junction between β-Al₀.₂₅In₀.₅Ga₁.₂₅O₃ and β-AlGa₀.₅In₀.₅O₃, pseudomorphic on β-In₀.₂₅Ga₁.₇₅O₃(2̄01) | an ML model of a dielectric-dependent hybrid+SOC (remark: this method failed a lab check) | valence band discontinuity ΔE_v (positive if higher in β-Al₀.₂₅In₀.₅Ga₁.₂₅O₃) 0.16 eV
K0.5Ag0.5TaO3/LaGaO3 on CaTiO3(001) | an ML model of a dielectric-dependent hybrid+SOC (remark: this method failed a lab check) | valence band discontinuity ΔE_v (positive if higher in K₀.₅Ag₀.₅TaO₃) 0.59 eV
LaScO3/LaLuO3 on LaScO3(001) | an ML model of a dielectric-dependent hybrid+SOC (remark: this method failed a lab check) | valence band discontinuity ΔE_v (positive if higher in LaScO₃) -0.38 eV
junction between β-In₀.₅Al₀.₅GaO₃ and β-Ga₁.₇₅In₀.₂₅O₃, pseudomorphic on β-Al₀.₂₅Ga₁.₇₅O₃(001) | an ML model of a dielectric-dependent hybrid+SOC (remark: this method failed a lab check) | valence band discontinuity ΔE_v (positive if higher in β-Al₀.₅In₀.₅GaO₃) 0.22 eV
junction between BiLu₀.₇₅Al₀.₂₅O₃ and CaHfO₃, pseudomorphic on AgNbO₃(001) | an ML model of a dielectric-dependent hybrid+SOC (remark: this method failed a lab check) | valence band discontinuity ΔE_v (positive if higher in BiAl₀.₂₅Lu₀.₇₅O₃) 1.27 eV
junction between SrSnO₃ and BaGe₀.₂₅Ti₀.₇₅O₃, pseudomorphic on SrTiO₃(001) | an ML model of a dielectric-dependent hybrid+SOC (remark: this method failed a lab check) | valence band discontinuity ΔE_v (positive if higher in SrSnO₃) -0.97 eV
junction between CaHfO₃ and CaSnO₃, pseudomorphic on LaAlO₃(001) | an ML model of a dielectric-dependent hybrid+SOC (remark: this method failed a lab check) | valence band discontinuity ΔE_v (positive if higher in CaHfO₃) 0.48 eV
junction between CaHfO₃ and Na₀.₅K₀.₅SbO₃, pseudomorphic on SrTiO₃(001) | an ML model of a dielectric-dependent hybrid+SOC (remark: this method failed a lab check) | valence band discontinuity ΔE_v (positive if higher in CaHfO₃) 0.40 eV
junction between PbTi₀.₅Zr₀.₅O₃ and LaInO₃, pseudomorphic on PbSnO₃(001) | an ML model of a dielectric-dependent hybrid+SOC (remark: this method failed a lab check) | valence band discontinuity ΔE_v (positive if higher in PbZr₀.₅Ti₀.₅O₃) 0.79 eV
junction between Ag₀.₅K₀.₅NbO₃ and Sr₀.₅Ba₀.₅TiO₃, pseudomorphic on NdGaO₃(001) | an ML model of a dielectric-dependent hybrid+SOC (remark: this method failed a lab check) | valence band discontinuity ΔE_v (positive if higher in K₀.₅Ag₀.₅NbO₃) 0.29 eV
KTa0.5Sb0.5O3/LaAl0.75In0.25O3 on BiAl0.75Ga0.25O3(001) | an ML model of a dielectric-dependent hybrid+SOC (remark: this method failed a lab check) | valence band discontinuity ΔE_v (positive if higher in KTa₀.₅Sb₀.₅O₃) -0.63 eV
junction between Sr₀.₅Ba₀.₅TiO₃ and Y₀.₅La₀.₅ScO₃, pseudomorphic on SrTiO₃(001) | an ML model of a dielectric-dependent hybrid+SOC (remark: this method failed a lab check) | valence band discontinuity ΔE_v (positive if higher in Ba₀.₅Sr₀.₅TiO₃) 0.28 eV
β-Al0.5In0.25Ga1.25O3/β-AlGaO3 on β-In0.25Ga1.75O3(−201) | an ML model of a dielectric-dependent hybrid+SOC (remark: this method failed a lab check) | valence band discontinuity ΔE_v (positive if higher in β-Al₀.₅In₀.₂₅Ga₁.₂₅O₃) 0.27 eV
junction between β-Al₁.₅In₀.₂₅Ga₀.₂₅O₃ and β-Al₀.₂₅In₀.₂₅Ga₁.₅O₃, pseudomorphic on β-Al₁.₅Ga₀.₅O₃(010) | an ML model of a dielectric-dependent hybrid+SOC (remark: this method failed a lab check) | valence band discontinuity ΔE_v (positive if higher in β-Al₁.₅In₀.₂₅Ga₀.₂₅O₃) -0.24 eV
junction between β-Ga₀.₅Al₁.₅O₃ and β-Al₁.₂₅In₀.₂₅Ga₀.₅O₃, pseudomorphic on β-AlIn₀.₂₅Ga₀.₇₅O₃(2̄01) | an ML model of a dielectric-dependent hybrid+SOC (remark: this method failed a lab check) | valence band discontinuity ΔE_v (positive if higher in β-Al₁.₅Ga₀.₅O₃) -0.28 eV
AgTaO3/K0.5Na0.5Ta0.75Nb0.25O3 on KTaO3(001) | an ML model of a dielectric-dependent hybrid+SOC (remark: this method failed a lab check) | valence band discontinuity ΔE_v (positive if higher in AgTaO₃) 0.55 eV
junction between SrSnO₃ and SrGe₀.₇₅Ti₀.₂₅O₃, pseudomorphic on LaInO₃(001) | an ML model of a dielectric-dependent hybrid+SOC (remark: this method failed a lab check) | valence band discontinuity ΔE_v (positive if higher in SrSnO₃) -0.89 eV
junction between NaSb₀.₇₅Ta₀.₂₅O₃ and PbTiO₃, pseudomorphic on BaSnO₃(001) | an ML model of a dielectric-dependent hybrid+SOC (remark: this method failed a lab check) | valence band discontinuity ΔE_v (positive if higher in NaTa₀.₂₅Sb₀.₇₅O₃) -1.33 eV
junction between PbTi₀.₂₅Hf₀.₇₅O₃ and KTaO₃, pseudomorphic on PbZr₀.₂₅Ti₀.₇₅O₃(001) | an ML model of a dielectric-dependent hybrid+SOC (remark: this method failed a lab check) | valence band discontinuity ΔE_v (positive if higher in PbHf₀.₇₅Ti₀.₂₅O₃) 1.04 eV
junction between Sr₀.₅Pb₀.₅Hf₀.₅Ge₀.₅O₃ and KSb₀.₅Nb₀.₅O₃, pseudomorphic on YGa₀.₇₅Lu₀.₂₅O₃(001) | an ML model of a dielectric-dependent hybrid+SOC (remark: this method failed a lab check) | valence band discontinuity ΔE_v (positive if higher in Sr₀.₅Pb₀.₅Hf₀.₅Ge₀.₅O₃) 1.28 eV
BaSn0.25Ti0.75O3/K0.5Na0.5TaO3 on SrSnO3(001) | an ML model of a dielectric-dependent hybrid+SOC (remark: this method failed a lab check) | valence band discontinuity ΔE_v (positive if higher in BaSn₀.₂₅Ti₀.₇₅O₃) 0.03 eV
junction between β-In₀.₂₅Al₀.₇₅GaO₃ and β-Al₀.₅In₀.₂₅Ga₁.₂₅O₃, pseudomorphic on β-Al₁.₂₅In₀.₅Ga₀.₂₅O₃(2̄01) | an ML model of a dielectric-dependent hybrid+SOC (remark: this method failed a lab check) | valence band discontinuity ΔE_v (positive if higher in β-Al₀.₇₅In₀.₂₅GaO₃) -0.11 eV
junction between Pb₀.₅Ba₀.₅ZrO₃ and K₀.₅Ag₀.₅Ta₀.₇₅Sb₀.₂₅O₃, pseudomorphic on SrTiO₃(001) | an ML model of a dielectric-dependent hybrid+SOC (remark: this method failed a lab check) | valence band discontinuity ΔE_v (positive if higher in Ba₀.₅Pb₀.₅ZrO₃) 0.84 eV
junction between SrHfO₃ and CaSnO₃, pseudomorphic on KTaO₃(001) | an ML model of a dielectric-dependent hybrid+SOC (remark: this method failed a lab check) | valence band discontinuity ΔE_v (positive if higher in SrHfO₃) 0.30 eV